ML estimates for known or invented materials (not simulated directly):

Within ML-HSE, the (001) surface of BaSb6Pb3Au2O16 (P-1) (from the bulk band edges) is found to have an ionization energy of 5.31 eV. Within ML-r2SCAN+U, HfFeBa2O6 (Imm2) is found to have a shear modulus μ of 84 GPa. Sr2Ni2IrRuO12 (P312) was studied in ML-r2SCAN+U and HSE06, where its high-frequency dielectric constant equals 6.34. Within ML-r²SCAN, Mg10Mn3Al12Fe9Sn6 (P4/mmm) is found to have a plasma frequency of 2.65 eV. Within an ML model of the study of adsorption in HSE06+D4 (starting from r2SCAN's structures), the (110) surface of Zr4InS8 (F-43m) is found to have an adsorption energy ΔE_F calculated with HSE06+D4 of -1.57 eV. Within ML-r²SCAN, W as a dilute alloying solute in face-centered cubic Pd is found to have a heat of solution with respect to the pure elemental solute of -0.84 eV. Within an ML model of a dielectric-dependent hybrid+SOC, the LaScO3/KTaxSb1−xO3 (x = 0.75) heterojunction grown on PbHfO3(001) (remark: this method failed a lab check) is found to have a valence band offset Ev(LaScO3) − Ev(KTa0.75Sb0.25O3) of 0.06 eV. Sn3In4Zn (Immm) was studied in ML-r²SCAN, where its estimated band gap Eg equals 0.00 eV. Within ML-r2SCAN+rVV10 with HSE06 band edges, a Co(0001)/Zr-terminated orthorhombic perovskite-type SrZrO3(010) stack is found to have a Schottky barrier to the conduction band of 2.08 eV. Within ML-r2SCAN+rVV10, orthorhombic Ti6Ge5(010) on orthorhombic SiSe2(110), coincidence cell 2 (remark: this method failed a lab check) is found to have a separation work of 0.70 J/m2. Within ML-r2SCAN+rVV10 with HSE06 band edges, tetragonal ZnSnP2(101) on top of tetragonal InGaSb2(001) [zincblende (100)] is found to have a valence band offset Ev(ZnSnP2) − Ev(InGaSb2) of -0.71 eV. Within an ML model of a dielectric-dependent hybrid+SOC, β-Ga2S3/β-Al0.25Ga1.75O3 on β-AlIn0.25Ga0.75O3(001) (remark: this method failed a lab check) is found to have a conduction band offset Ec(β-Al0.25Ga1.75O3) − Ec(β-Ga2S3) of 0.25 eV. Within ML-r²SCAN, Nb4TaIn (Cmmm) is found to have a shear modulus μ of 58 GPa. glassy Al0.51Si0.49O1.226N0.346 was studied in ML-r²SCAN (remark: a learned potential made the glass), where its estimated E_gap (incl. tail states) equals 3.62 eV. Within ML-r²SCAN, Zn5Sm (P6/mmm) is found to have an electron-phonon resistivity at 300 K of 21.5 micro-ohm cm. an amorphous SiO2/HfO2 gate stack with 75% Tb–25% Gd oxide dipole layer was studied in ML-r²SCAN (remark: a learned potential made the glass; this method failed a lab check; the HfO2 is largely crystalline), where its threshold voltage shift ΔVth equals -0.423 V. monolayer antimonene on AuAl2(111) was studied in ML-r2SCAN+rVV10 with HSE06 band edges (remark: this method failed a lab check), where its Schottky barrier to the conduction band equals 0.73 eV. Antisite tellurium on the cadmium sublattice in Cd3Te2Se (Cc) was studied in ML-r2SCAN+rVV10 with HSE06 band edges (remark: further charges may be stable), where its transition level ε(0/-) measured from the VBM equals 1.32 eV. Within ML-r²SCAN, the neutral silver vacancy in Sn2Ag2Sr (I4/mmm) (under silver-rich conditions) is found to have an E_form of 0.65 eV. Within ML-r²SCAN, RhTbGe (Pnma) is found to have an electron-phonon resistivity at 300 K of 54 micro-ohm cm. Within ML-r2SCAN+rVV10, an Al3Sc(111)/ZrO2(110) (polar orthorhombic hafnia type) stack (remark: this method failed a lab check) is found to have an ideal work of separation (W_sep) of 1.53 J/m2. HfSi on amorphous ZrO2 was studied in ML-r²SCAN (remark: a learned potential made the glass; this method failed a lab check), where its effective gate work function φm,eff equals 3.77 eV. TiMgSiO5 (Cc) (calculated at 300 K) was studied in ML-r²SCAN, where its kL (no isotope scattering) equals 3.5 W/(m·K). Co2Na2Sb3AsO14 (P2/m) was studied in ML-HSE, where its high-frequency dielectric constant equals 3.76.